amorphous Co49B31Ba20 oxynitride with 9% N by ML-r2SCAN+rVV10 (remark: a learned potential made the glass) → formation energy -2.21 eV/atom
amorphous titanium-nitrogen (90 at.% Ti and 10 at.% N, 2.383 g/cc) by ML-r2SCAN+rVV10 (remark: a learned potential made the glass) → formation energy -0.20 eV/atom
amorphous B69Ge17Si14 oxide by ML-r2SCAN+rVV10 (remark: a learned potential made the glass) → formation energy -2.44 eV/atom
amorphous Bi56Ga26Sb13Zn5 oxide by ML-r2SCAN+rVV10 (remark: a learned potential made the glass) → formation energy -1.51 eV/atom
amorphous silicon-boron-carbon-nitrogen (5 at.% Si, 26 at.% B, 45 at.% C and 24 at.% N, 2.781 g/cc) by ML-r2SCAN+rVV10 (remark: a learned potential made the glass) → formation energy -0.08 eV/atom
amorphous Fe₀.₃₄Ni₀.₃₁Ta₀.₂₂P₀.₁₃ by ML-DFT-r2SCAN (remark: a learned potential made the glass) → formation energy -0.16 eV/atom
amorphous B₀.₅₆Si₀.₃₂Zr₀.₁₂Ox by ML-r2SCAN+rVV10 (remark: a learned potential made the glass) → formation energy -2.81 eV/atom
amorphous B41Sn32Se27 oxide by ML-r2SCAN+rVV10 (remark: a learned potential made the glass) → formation energy -1.83 eV/atom